ML estimates (not calculations).

We ran ML-r2SCAN on hafnium in silver at 400 K and found that its free energy change per solute atom on segregation from the bulk to grain boundaries is -0.1 eV.
We ran ML-r2SCAN+rVV10 on the (010) surface of CsDyMnS3 in Cmcm (remark: 4f levels left out) and found that its E<sub>vac</sub> − E<sub>VBM</sub> is 2.8 eV.
When CuZn3B6O13 in Cm is calculated with ML-r2SCAN+U (remark: without LO-TO splitting), the ω<sub>max</sub>(Γ) is 1183 1/cm.
We ran ML-r2SCAN on non-crystalline La-Hf-Zr-O (cation ratio La:Hf:Zr = 69:19:12) (remark: a learned potential made the glass) and found that its static k value is 25.
When interstitial O in ZrGeO4 in I41/a is calculated with ML-HSE06 (remark: further charges may be stable), the (0/+) level relative to the valence band maximum is 1.1 eV.
When the β-Ga<sub>2</sub>O<sub>3</sub>–β-Y<sub>0.25</sub>Ga<sub>1.75</sub>O<sub>3</sub> heterointerface, strained to β-Al<sub>0.75</sub>In<sub>0.5</sub>Ga<sub>0.75</sub>O<sub>3</sub> (−201) is calculated with an ML model of a dielectric-dependent hybrid with spin–orbit coupling (remark: this method failed a lab check), the valence band offset E<sub>v</sub>(β-Ga<sub>2</sub>O<sub>3</sub>) − E<sub>v</sub>(β-Y<sub>0.25</sub>Ga<sub>1.75</sub>O<sub>3</sub>) is 0.0 eV.
When GeNbO<sub>12</sub>P<sub>3</sub> in No. 161 is calculated with ML-r2SCANh, the heat of formation is -2.4 eV per atom.
We ran ML-r2SCAN+rVV10 on non-crystalline Nb-Bi-O (cation ratio Nb:Bi = 57:43) (remark: a learned potential made the glass) and found that its material density is 6.3 g/cm^3.
When LiH<sub>2</sub>C<sub>5</sub>O<sub>4</sub> in No. 2 is calculated with ML-r2SCAN (remark: without LO-TO splitting), the ω<sub>max</sub>(Γ) is 3304 1/cm.
When the (10-11) surface plane of SSe<sub>3</sub>W<sub>2</sub> in No. 160 is calculated with ML-r2SCAN+rVV10, the E<sub>vac</sub> − E<sub>VBM</sub> is 5.2 eV.
We ran ML-r2SCAN+rVV10 on the neutral Nb vacancy (VNb) in Nb<sub>2</sub>ScTe<sub>3</sub> in No. 71 (Nb-rich) and found that its energy of formation is 0.2 eV.
We ran ML-r2SCAN+rVV10 on the GeTe bilayer (remark: this method failed a lab check) and found that its ideal work of separation is 0.34 J/m².
When MnP-type cobalt monophosphide is calculated with ML-r2SCAN, the heat of formation is -0.5 eV per atom.
When the (112) surface of Y4Cu3Bi8 in P-4m2 is calculated with ML-r2SCAN, the work function Φ is 4.2 eV.
When As<sub>4</sub>Cd<sub>3</sub>Li<sub>5</sub>Sr<sub>5</sub>Zr in No. 164 is calculated with ML-r2SCAN+rVV10, the incompressibility is 37 GPa.
When Cr<sub>4</sub>Mn<sub>6</sub>Mo<sub>2</sub>O<sub>39</sub>Sn<sub>3</sub>Sr<sub>9</sub> in No. 59 is calculated with ML-HSE06, the estimated VBM–CBM gap is 1.8 eV.
When the cubic NaCl (110)/tetragonal SnO<sub>2</sub> (110) interface is calculated with ML-r2SCAN+rVV10 with HSE06 band edges, the valence band offset E<sub>v</sub>(NaCl) − E<sub>v</sub>(SnO<sub>2</sub>) is -0.3 eV.
When armstrongite (CaZrSi<sub>6</sub>O<sub>15</sub>·2H<sub>2</sub>O) is calculated with ML-r2SCAN, the electron effective mass m* is 3 m_0.
When BHgS<sub>4</sub>Y in No. 74 is calculated with ML-r2SCAN, the electronic part of the relative permittivity at the r²SCAN level is 7.1.
When the Al<sub>0.1875</sub>Ga<sub>0.8125</sub>As–ZnSe<sub>0.8125</sub>Te<sub>0.1875</sub> heterointerface, strained to GaAs (001) is calculated with ML-HSE06 with spin–orbit coupling (remark: this method failed a lab check), the conduction band offset E<sub>c</sub>(ZnSe<sub>0.8125</sub>Te<sub>0.1875</sub>) − E<sub>c</sub>(Al<sub>0.1875</sub>Ga<sub>0.8125</sub>As) is 0.0 eV.
We ran ML-HSE06 with spin–orbit coupling on the In<sub>0.9375</sub>Al<sub>0.0625</sub>As<sub>0.5</sub>P<sub>0.5</sub>–Ga<sub>0.5625</sub>Al<sub>0.4375</sub>N heterointerface, strained to InP (001) (remark: this method failed a lab check) and found that its conduction band offset E<sub>c</sub>(Ga<sub>0.5625</sub>Al<sub>0.4375</sub>N) − E<sub>c</sub>(In<sub>0.9375</sub>Al<sub>0.0625</sub>As<sub>0.5</sub>P<sub>0.5</sub>) is 0.7 eV.
We ran ML-r2SCAN on AlGaIrZr in No. 216 and found that its heat of formation is -0.7 eV per atom.
When an amorphous SiO<sub>2</sub>/HfO<sub>2</sub> gate stack with 3.6×10¹⁴ cations/cm² in its 50% Mg–50% Tm oxide dipole layer is calculated with ML-r2SCAN (remark: a learned potential made the glass; this method failed a lab check; the HfO2 is largely crystalline), the ΔVt is -0.29 V.
When K<sub>2</sub>S<sub>6</sub>TeY<sub>2</sub> in No. 12 is calculated with ML-HSE06, the estimated VBM–CBM gap is 3.0 eV.
We ran ML-r2SCAN on the interface between Gd<sub>3</sub>Si<sub>5</sub> and β-Ga<sub>2</sub>O<sub>3</sub> (100) and found that its interfacial energy σ is -2.9 J/m².
When ZnSe0.6875Te0.3125/ZnS0.5625Se0.1875Te0.25 on MgSe(001) is calculated with ML-HSE06 with spin–orbit coupling (remark: this method failed a lab check), the conduction band offset E<sub>c</sub>(ZnS<sub>0.5625</sub>Se<sub>0.1875</sub>Te<sub>0.25</sub>) − E<sub>c</sub>(ZnSe<sub>0.6875</sub>Te<sub>0.3125</sub>) is 0.0 eV.
When La2Co2Ge2N in C2/m is calculated with ML-LDA, the modulus of rigidity (G) is 54 GPa.
We ran ML-r2SCAN+rVV10 on the B2 TbMg (111)/hexagonal Nb<sub>2</sub>AlC (0001) interface (remark: this method failed a lab check) and found that its work of separation W<sub>sep</sub> is 2.9 J/m².
We ran ML-r2SCAN+rVV10 on a learned potential's paths on diffusion of interstitial As in AsBi<sub>2</sub>Sb in No. 2 (path: the easiest) and found that its diffusion barrier is 0.4 eV.
When GeO2N in Pm is calculated with ML-r2SCAN+rVV10, the incompressibility is 25 GPa.
When antifluorite Li<sub>2</sub>O (111) contacted by hexagonal Ti<sub>2</sub>AlC (0001) is calculated with ML-r2SCAN+rVV10 with HSE06 band edges (remark: this method failed a lab check), the E<sub>c</sub> − E<sub>F</sub> at the interface is 3.3 eV.
We ran ML-r2SCAN on non-crystalline SiC<sub>0.299</sub> (density 2.414 g/cm³) (remark: a learned potential made the glass) and found that its static k value is 18.